Neural-network predictions for materials that may not exist (not first-principles results):

ML-HSE06 with spin–orbit coupling predicts that the AlAsSb (68.75% Sb)/InGaSb (12.5% In) heterojunction on InP(001) (remark: this method failed a lab check) has a conduction band offset Ec(In0.125Ga0.875Sb) − Ec(AlAs0.3125Sb0.6875) of -0.07 eV. ML-HSE06 with spin–orbit coupling gives the Al0.625Ga0.375As0.3125P0.6875/InAlAs (31.25% In) heterojunction on InP(001) (remark: this method failed a lab check) a conduction band offset Ec(In0.3125Al0.6875As) − Ec(Al0.625Ga0.375As0.3125P0.6875) of 0.35 eV. ML-HSE06 with spin–orbit coupling predicts that the InGaP (37.5% In)/AlGaAs (43.75% Al) heterojunction on ZnSe(110) (remark: this method failed a lab check) has a conduction band offset Ec(Al0.4375Ga0.5625As) − Ec(In0.375Ga0.625P) of 0.19 eV. ML-HSE06 with spin–orbit coupling gives the In0.1875Al0.8125As0.875Sb0.125/InAlAs (12.5% In) heterojunction on InP(001) (remark: this method failed a lab check) a conduction band offset Ec(In0.125Al0.875As) − Ec(In0.1875Al0.8125As0.875Sb0.125) of -0.11 eV. ML-HSE06 with spin–orbit coupling predicts that ZnO/In0.25Al0.375Ga0.375N on ZnO(0001) (remark: this method failed a lab check) has a conduction band offset Ec(In0.25Al0.375Ga0.375N) − Ec(ZnO) of 0.10 eV. ML-HSE06 with spin–orbit coupling gives the In0.4375Al0.375Ga0.1875As0.875Sb0.125/AlGaSb (93.75% Al) heterojunction on GaSb(110) (remark: this method failed a lab check) a conduction band offset Ec(Al0.9375Ga0.0625Sb) − Ec(In0.4375Al0.375Ga0.1875As0.875Sb0.125) of 1.08 eV. ML-HSE06 with spin–orbit coupling predicts that In0.125Ga0.875As0.8125Sb0.1875/GaAs0.5625P0.4375 on InP(001) (remark: this method failed a lab check) has a conduction band offset Ec(GaAs0.5625P0.4375) − Ec(In0.125Ga0.875As0.8125Sb0.1875) of 0.28 eV. ML-HSE06 with spin–orbit coupling predicts that In0.25Ga0.75P/In0.9375Ga0.0625As0.3125P0.6875 on AlAs(001) (remark: this method failed a lab check) has a conduction band offset Ec(In0.9375Ga0.0625As0.3125P0.6875) − Ec(In0.25Ga0.75P) of -0.52 eV. ML-HSE06 with spin–orbit coupling gives GaSb/GaAs on AlAs0.25Sb0.75(001) (remark: this method failed a lab check) a conduction band offset Ec(GaAs) − Ec(GaSb) of -0.72 eV. ML-HSE06 with spin–orbit coupling gives the AlGaAs (93.75% Al)/AlAsSb (81.25% Sb) heterojunction on GaAs(001) (remark: this method failed a lab check) a conduction band offset Ec(AlAs0.1875Sb0.8125) − Ec(Al0.9375Ga0.0625As) of -0.15 eV. ML-HSE06 with spin–orbit coupling predicts that the SiGe (25% Ge)/GaAsP (12.5% P) heterojunction on InP(001) (remark: this method failed a lab check) has a conduction band offset Ec(GaAs0.875P0.125) − Ec(Si0.75Ge0.25) of 0.38 eV. ML-HSE06 with spin–orbit coupling gives the InAlN (81.25% In)/Zn0.4375Cd0.5625S0.6875Te0.3125 heterojunction on InP(001) (remark: this method failed a lab check) a conduction band offset Ec(Zn0.4375Cd0.5625S0.6875Te0.3125) − Ec(In0.8125Al0.1875N) of 0.56 eV. ML-HSE06 with spin–orbit coupling predicts that the indium arsenide/Hg0.125Zn0.875S0.6875Se0.3125 heterojunction on GaAs(001) (remark: this method failed a lab check) has a conduction band offset Ec(Hg0.125Zn0.875S0.6875Se0.3125) − Ec(InAs) of 0.62 eV. ML-HSE06 with spin–orbit coupling gives In0.3125Ga0.6875As0.4375P0.125Sb0.4375/In0.75Al0.25As on GaSb(110) (remark: this method failed a lab check) a conduction band offset Ec(In0.75Al0.25As) − Ec(In0.3125Ga0.6875As0.4375P0.125Sb0.4375) of -0.06 eV. ML-HSE06 with spin–orbit coupling predicts that the SiGe (65.625% Ge)/SiSn (3.125% Sn) heterojunction on Si0.75Ge0.25(110) (remark: this method failed a lab check) has a conduction band offset Ec(Si0.96875Sn0.03125) − Ec(Si0.34375Ge0.65625) of -0.24 eV. ML-HSE06 with spin–orbit coupling gives the AlGaN (62.5% Al)/In0.0625Al0.3125Ga0.625N heterojunction on GaN(0001) (remark: this method failed a lab check) a conduction band offset Ec(In0.0625Al0.3125Ga0.625N) − Ec(Al0.625Ga0.375N) of -0.59 eV. ML-HSE06 with spin–orbit coupling predicts that the GaAsP (6.25% P)/Hg0.625Zn0.1875Mg0.1875S heterojunction on Ge(110) (remark: this method failed a lab check) has a conduction band offset Ec(Hg0.625Zn0.1875Mg0.1875S) − Ec(GaAs0.9375P0.0625) of -0.88 eV. ML-HSE06 with spin–orbit coupling predicts that Si0.8125Ge0.1875/Hg0.0625Zn0.9375S0.0625Se0.9375 on Si0.78125Ge0.21875(001) (remark: this method failed a lab check) has a conduction band offset Ec(Hg0.0625Zn0.9375S0.0625Se0.9375) − Ec(Si0.8125Ge0.1875) of 0.18 eV. ML-HSE06 with spin–orbit coupling predicts that the cadmium selenide/In0.1875Al0.8125As0.6875Sb0.3125 heterojunction on Hg0.625Mg0.375Se(001) (remark: this method failed a lab check) has a conduction band offset Ec(In0.1875Al0.8125As0.6875Sb0.3125) − Ec(CdSe) of 1.00 eV. ML-HSE06 with spin–orbit coupling gives Zn0.0625Cd0.9375Te/Cd0.3125Mg0.6875Te on Zn0.125Cd0.875Te(001) (remark: this method failed a lab check) a conduction band offset Ec(Cd0.3125Mg0.6875Te) − Ec(Zn0.0625Cd0.9375Te) of 0.62 eV. ML-HSE06 with spin–orbit coupling predicts that CdTe/MgS0.5Se0.5 on GaAs(001) (remark: this method failed a lab check) has a conduction band offset Ec(MgS0.5Se0.5) − Ec(CdTe) of 0.77 eV. ML-HSE06 with spin–orbit coupling predicts that the ZnCdSe (31.25% Zn)/aluminum antimonide heterojunction on InP(001) (remark: this method failed a lab check) has a conduction band offset Ec(AlSb) − Ec(Zn0.3125Cd0.6875Se) of 0.90 eV. ML-HSE06 with spin–orbit coupling gives the HgMgSe (25% Hg)/In0.125Al0.4375Ga0.4375Sb heterojunction on InP(001) (remark: this method failed a lab check) a conduction band offset Ec(In0.125Al0.4375Ga0.4375Sb) − Ec(Hg0.25Mg0.75Se) of 0.64 eV. ML-HSE06 with spin–orbit coupling gives the AlAsSb (6.25% Sb)/In0.1875Al0.75Ga0.0625As0.8125Sb0.1875 heterojunction on InP(001) (remark: this method failed a lab check) a conduction band offset Ec(In0.1875Al0.75Ga0.0625As0.8125Sb0.1875) − Ec(AlAs0.9375Sb0.0625) of 0.24 eV.